Neural-network predictions for known or invented materials (not first-principles results)

glassy Sn0.84Ge0.13Zr0.03O2 by ML-r2SCAN+rVV10 (remark: a learned potential made the glass) → modulus of elasticity 120 GPa